Machine-learning estimates

When Y2Th3InCuPd4 in P21/m is calculated with ML-r²SCAN, the shear modulus G is 25.6 GPa.

When the interface between Fe(110) and Zr-ended orthorhombic perovskite-structured SrZrO3(101) is calculated with ML-r2SCAN+rVV10 with HSE06 band edges, the n-type Schottky barrier is 1.85 eV.